Estimates from a network trained on simulations for materials that may not exist

Calculations on Hf4ON [C2/c] with ML-r2SCAN yield a Poisson ratio of 0.278.
With ML-r2SCAN, we obtain for cubic Ti$_6$PtAu [Pm$\bar{3}$, no. 200] a Poisson ratio of 0.290.
With ML-r²SCAN+rVV10, we obtain for monoclinic AgCoTe$_4$ [P2/m, no. 10] a Poisson ratio of 0.239.
Calculations on orthorhombic ErPdGa [Pnma, no. 62] with ML-r2SCAN yield a Poisson ratio of 0.381.
Calculations on ScInGa2Pd [Pmm2] with ML-r2SCAN yield a Poisson ratio of 0.319.
Calculations on Rh3Zn2Sn2 [R3m] with ML-r2SCAN yield a Poisson ratio of 0.354.
Calculations on hexagonal ZrVSbP [P$\bar{6}$m2, no. 187] with ML-r2SCAN yield a Poisson ratio of 0.238.
Calculations on tetragonal La$_3$AgAl$_2$ [P4/mmm, no. 123] with ML-r2SCAN yield a Poisson ratio of 0.298.
With ML-r2SCAN, we obtain for rhombohedral Sr$_7$Ru$_2$O$_{12}$ [R32, no. 155] a Poisson ratio of 0.278.
With ML-r2SCAN, we obtain for tetragonal Sr$_2$Cu$_4$AlGe$_3$ [P$\bar{4}$m2, no. 115] a Poisson ratio of 0.261.
With ML-r2SCAN, we obtain for triclinic Hf$_2$B$_2$O$_7$ [P$\bar{1}$, no. 2] a Poisson ratio of 0.285.
Calculations on Sc2BiP [P-43m] with ML-r²SCAN+rVV10 yield a Poisson ratio of 0.281.
Calculations on orthorhombic Mg$_3$MnNb$_3$Fe$_8$Pt$_5$ [Pmmm, no. 47] with ML-r2SCAN yield a Poisson ratio of 0.311.
With ML-r2SCAN, we obtain for monoclinic Y$_6$GeS$_5$ [C2/m, no. 12] a Poisson ratio of 0.244.
With ML-r2SCAN, we obtain for orthorhombic MgGaAl [Cmmm, no. 65] a Poisson ratio of 0.313.
Calculations on BeGd2O4 [Fd-3m] with ML-r2SCAN yield a Poisson ratio of 0.295.
Calculations on Os3RuPt4Rh8W2 [C2/m] with ML-r2SCAN yield a Poisson ratio of 0.277.
Calculations on orthorhombic Sc$_5$Mg [Cmmm, no. 65] with ML-r2SCAN yield a Poisson ratio of 0.256.
With ML-r²SCAN+rVV10, we obtain for Ge4SbSe5 [Immm] a Poisson ratio of 0.325.
With ML-r2SCAN, we obtain for Cs2Ni2P7Pd16Pt3 [P-6] a Poisson ratio of 0.368.
With ML-r²SCAN+U, we obtain for rhombohedral In$_4$CuPdW$_2$O$_{12}$ [R3, no. 146] a Poisson ratio of 0.356.
Calculations on monoclinic V$_7$Te$_8$Se$_3$O$_5$ [C2/m, no. 12] with ML-r²SCAN+rVV10 yield a Poisson ratio of 0.295.
Calculations on La6Mg2Al9In19 [P-62m] with ML-r2SCAN yield a Poisson ratio of 0.317.
Calculations on Cu3AuY4 [P4/mmm] with ML-r2SCAN yield a Poisson ratio of 0.299.